ML-r²SCAN+rVV10 gives amorphous Si54H46 at 2.329 g/cm³ (remark: a learned potential made the glass) an energy of formation ΔEf of 0.25 eV atom⁻¹. ML-r²SCAN+rVV10 predicts that amorphous Ta53Y47 oxide (remark: a learned potential made the glass) has an energy of formation ΔEf of -3.45 eV atom⁻¹. ML-r²SCAN+rVV10 predicts that a-In9Ge24Se67 (at.%) (remark: a learned potential made the glass) has an energy of formation ΔEf of -0.26 eV atom⁻¹. ML-r²SCAN+rVV10 gives a-(Bi2O3)0.221(SiO2)0.377(HfO2)0.325(Sc2O3)0.078 (remark: a learned potential made the glass) an energy of formation ΔEf of -2.78 eV atom⁻¹. ML-r²SCAN+rVV10 gives amorphous Si48Sr39Mg13 oxide (remark: a learned potential made the glass) an energy of formation ΔEf of -3.18 eV atom⁻¹. ML-r²SCAN+rVV10 gives a-B46C54 (at.%, mass density 1.859 g cm⁻³) (remark: a learned potential made the glass) an energy of formation ΔEf of 0.44 eV atom⁻¹. ML-r²SCAN+rVV10 gives amorphous Ti54Zr38Fe8 oxide (remark: a learned potential made the glass) an energy of formation ΔEf of -3.38 eV atom⁻¹. ML-r²SCAN+rVV10 gives a-Y0.92Si0.08O1.362N0.118 (remark: a learned potential made the glass) an energy of formation ΔEf of -3.58 eV atom⁻¹. ML-r²SCAN+rVV10 predicts that a-P47C53 (at.%, mass density 2.106 g cm⁻³) (remark: a learned potential made the glass) has an energy of formation ΔEf of 0.41 eV atom⁻¹. ML-r²SCAN+rVV10 predicts that amorphous Si77Y18Ca5 oxynitride with 68% N (remark: a learned potential made the glass) has an energy of formation ΔEf of -1.83 eV atom⁻¹. ML-r²SCAN+rVV10 gives a-(Al2O3)0.205(HfO2)0.411(ZrO2)0.265(Ta2O5)0.119 (remark: a learned potential made the glass) an energy of formation ΔEf of -3.43 eV atom⁻¹. ML-r²SCAN+rVV10 predicts that a-(Lu2O3)0.54(La2O3)0.46 (remark: a learned potential made the glass) has an energy of formation ΔEf of -3.70 eV atom⁻¹. ML-r²SCAN+rVV10 predicts that a-(B2O3)0.305(Nb2O5)0.258(SiO2)0.438 (remark: a learned potential made the glass) has an energy of formation ΔEf of -2.74 eV atom⁻¹. ML-r2SCAN meta-GGA gives Fe61Si17P22 amorphous alloy (at.%) (remark: a learned potential made the glass) an energy of formation ΔEf of -0.13 eV atom⁻¹. ML-r²SCAN+rVV10 predicts that a-Si42Se24S34 (at.%) (remark: a learned potential made the glass) has an energy of formation ΔEf of -0.42 eV atom⁻¹. ML-r²SCAN+rVV10 predicts that a-As20P80 (at.%) (remark: a learned potential made the glass) has an energy of formation ΔEf of 0.08 eV atom⁻¹. ML-r²SCAN+rVV10 predicts that a-Sc35Ge54Sb11 (at.%) (remark: a learned potential made the glass) has an energy of formation ΔEf of -0.36 eV atom⁻¹. ML-r²SCAN+rVV10 gives a-Si8Sb6Te35S51 (at.%) (remark: a learned potential made the glass) an energy of formation ΔEf of -0.14 eV atom⁻¹. ML-r2SCAN meta-GGA gives Fe71Co21P8 amorphous alloy (at.%) (remark: a learned potential made the glass) an energy of formation ΔEf of 0.00 eV atom⁻¹. ML-r2SCAN meta-GGA predicts that Mo58Hf17B25 amorphous alloy (at.%) (remark: a learned potential made the glass) has an energy of formation ΔEf of -0.04 eV atom⁻¹. ML-r²SCAN+rVV10 predicts that a-Ge47Sb26Te27 (at.%) (remark: a learned potential made the glass) has an energy of formation ΔEf of 0.11 eV atom⁻¹. ML-r²SCAN+rVV10 gives amorphous Al58Si18Y17B7 oxide (remark: a learned potential made the glass) an energy of formation ΔEf of -3.24 eV atom⁻¹. ML-r²SCAN+rVV10 predicts that amorphous Si77Ba16P7 oxide (remark: a learned potential made the glass) has an energy of formation ΔEf of -3.00 eV atom⁻¹. ML-r²SCAN+rVV10 predicts that a-Sn52Ge12As36 (at.%) (remark: a learned potential made the glass) has an energy of formation ΔEf of 0.06 eV atom⁻¹. ML-r²SCAN+rVV10 predicts that a-(CaO)0.585(SrO)0.351(B2O3)0.064 (remark: a learned potential made the glass) has an energy of formation ΔEf of -2.97 eV atom⁻¹. ML-r²SCAN+rVV10 predicts that a-(La2O3)0.385(ZrO2)0.462(Nb2O5)0.154 (remark: a learned potential made the glass) has an energy of formation ΔEf of -3.58 eV atom⁻¹. ML-r²SCAN+rVV10 gives a-(SiO2)0.51(GeO2)0.49 (remark: a learned potential made the glass) an energy of formation ΔEf of -2.37 eV atom⁻¹. ML-r²SCAN+rVV10 predicts that a-(GeO2)0.831(Ga2O3)0.055(Al2O3)0.038(SnO2)0.077 (remark: a learned potential made the glass) has an energy of formation ΔEf of -1.80 eV atom⁻¹. ML-r²SCAN+rVV10 gives a-Ga12Te29S59 (at.%) (remark: a learned potential made the glass) an energy of formation ΔEf of -0.11 eV atom⁻¹. ML-r2SCAN meta-GGA predicts that Co53Fe34Mo13 amorphous alloy (at.%) (remark: a learned potential made the glass) has an energy of formation ΔEf of 0.16 eV atom⁻¹. ML-r2SCAN meta-GGA gives Zr55Mo45 amorphous alloy (at.%) (remark: a learned potential made the glass) an energy of formation ΔEf of 0.17 eV atom⁻¹. ML-r²SCAN+rVV10 gives a-(TeO2)0.756(TiO2)0.145(Al2O3)0.036(GeO2)0.062 (remark: a learned potential made the glass) an energy of formation ΔEf of -1.54 eV atom⁻¹.